# Estimates from a network trained on simulations for possibly hypothetical materials

crystal & space group & system & functional & result \\
\hline
CsMgPO$_{4}$ (cesium magnesium phosphate) & P2$_{1}$/c & - & ML-r2SCAN shifted to the HSE06 gap & real part of the complex refractive index at 589 nm 1.56 \\
film of orthorhombic YGe$_{3}$(001) on hexagonal V$_{2}$AlC(10-10) & - & - & ML-r2SCAN+rVV10 & CPD -0.16 eV \\
Tl$_{2}$AlF$_{5}$ & P4/mmm & - & ML-r²SCAN & mean polar LO phonon energy 26.4 meV \\
BaCo$_{2}$Pd & C2/m & - & ML-r²SCAN & unsigned degree of spin polarisation at E$_{F}$ 12.9 % \\
Mo$_{4}$ZnGeC$_{2}$ & P-6m2 & - & ML-r²SCAN & R at λ = 550 nm 51.3 % \\
Sr4Cu4Si3Bi6 & Fmmm & - & ML-r²SCAN & elastic tensor component C$_{12}$ 32 GPa \\
Ca$_{8}$Zr$_{3}$Sc$_{4}$Al$_{4}$Ga$_{2}$Cu$_{4}$ & P-3m1 & - & ML-r²SCAN & ratio of absorption cross-section to particle volume for a small sphere suspended in water at wavelengths of 400 to 700 nm 21.5 μm²/μm³ \\
CaIF & P2$_{1}$ & - & ML-r2SCAN+rVV10 & elastic tensor component C$_{11}$ 52 GPa \\
FeGaB4 & Cmmm & - & ML-r²SCAN & electronic DOS g(E$_{F}$) 0.159 per eV per atom \\
Sr2Ir2Li & C2/c & neutral Sr vacancy, Sr-rich & ML-r²SCAN & E$_{f}$ (unrelaxed) 2.79 eV \\
InGa2Cu3Ni3Ag & Cm & - & ML-r²SCAN & real part of the dielectric constant at a wavelength of 633 nm -4.7 \\
Ti$_{2}$IrPt$_{3}$ & P6$_{3}$/mmc & - & ML-r²SCAN & plasma frequency along the direction where it is highest 3.06 eV \\